- K2ZnInF7 (P1): ML-r2SCAN+U CBM effective mass 0.58 m0
- amorphous (SnO2)0.71(Al2O3)0.183(MgO)0.107: ML-r2SCAN+rVV10 (remark: a learned potential made the glass) energy of formation -2.23 eV/atom
- monoclinic Nb2Se3 (niobium selenide) (P2_1/m), (10-1) slab: ML-DFT-PBEsol surface formation energy 0.29 J m⁻²
- CaAl2 deposited on aluminum nitride (000-1): ML-r2SCAN with HSE06 band edges (remark: this method failed a lab check) n-type barrier height 1.65 eV
- P42/mnm RuO2(100) on P63/mmc Hf(0001): ML-r2SCAN+rVV10 (remark: this method failed a lab check) W_sep 6.70 J m⁻²
- cubic Sc3Ba6Cl14F7 (F-43m): ML-r2SCAN+rVV10 formation energy from the elements -3.34 eV/atom
- trigonal Hg2I5Cl (P-3c1): ML-r2SCANh low-frequency dielectric constant 14.2
- platinum (001)/anatase-structured titanium dioxide (101) interface: ML-r2SCAN+rVV10 with HSE06 band edges n-type barrier height 0.53 eV